Estimates, from a fitted model

For each compound: ML-estimated volume per atom [Å³]; ML-estimated Debye characteristic temperature [K]; ML-estimated bulk modulus [gigapascals]; ML-estimated ΔH_f [eV/at.]; ML-estimated linear thermal expansion coefficient [10⁻⁶/K]
Cu₂RbTe₃: 28.6, 160, 28, -0.44, 27
Sr₃Ga₂Se₅Cl₂ (P2₁, monoclinic): 27.2, 221, 37, -1.78, 16
CuCr₁.₄₂Ti₀.₅₈Se₄: 19.93, 250, 76, -0.76, 11
K5H5Br: 23.2, 266, 16, -0.66, 36
HfLa: 29.8, 171, 48, -0.04, 7.6
Na₄V₆Ni₂RuO₂₁: 12.85, 425, 69, -2.17, 12
Sr₂As₂O₇ (strontium pyroarsenate): 14.86, 373, 73, -2.39, 10
SBr2 (Ibam): 31.2, 123, 9, -0.17, 36
LaNi₃O₂: 13.09, 354, 140, -1.52, 13
Ce₂Zn₃As₆C₆S₁₀: 22.9, 212, 24, -0.37, 16
Rb₂PdSn₂: 35.6, 144, 19, -0.41, 31
Sm3MnGaS7: 21.4, 287, 66, -1.83, 11
LiAuO₂: 11.10, 305, 90, -0.99, 17
Y2TeWO5: 15.91, 310, 90, -2.87, 9
B0.5C0.5N0.67: 10.90, 633, 46, -0.45, 10
SrVO₃I (Pnma, orthorhombic): 18.53, 271, 48, -2.55, 15
TaF3: 13.38, 259, 51, -2.91, 13
Al₃Ba₃Ge₂TaTe₁₄: 34.2, 162, 23, -0.84, 16
CsBS2: 29.4, 148, 14, -1.04, 27
Ga3LiN (Pm-3m): 14.59, 336, 72, -0.23, 18
CsCuIrSe₃: 25.8, 156, 33, -0.61, 21
SrBe₂BO₃F₃: 11.05, 519, 80, -3.43, 13
SnTePt: 22.8, 260, 130, -0.59, 10
Pt₃Sn₄Te₂: 22.8, 237, 110, -0.54, 11